To the reader: each result here is what a machine-learned model estimates the named functional would give, not a calculation or measurement. Some random noise has been added.

Surrogate HSE06 binding energy (drop in energy from two distant neutral defects to one neutral pair) for a pair of adjacent defects in ZnS comprising Bi at a site normally held by S and one Cr atom in an interstitial position: about 3.1 eV.
Surrogate r2SCAN puts the relaxed adhesion energy (work per area to split the interface, minimized over which surface keeps the impurity) for Ti(0001) on YF3(001) (β-YF3 structure) with 8.0 atoms/nm² of C between them (remark: not checked against measurements) at 1.8 J/m2.
This section concerns substitutional N on the F site directly beside the Co-on-Ca substitution in fluorite CaF2 (remark: all defects neutral), whose defect-defect binding energy in surrogate HSE06 is 7.02 eV.
Estimated pair dissociation energy (energy needed to split the neutral pair into isolated neutral defects) for SiGe (F-43m) containing the Li-on-Si substitution and the Ru interstitial as nearest neighbours (surrogate HSE06): 2.47 eV.
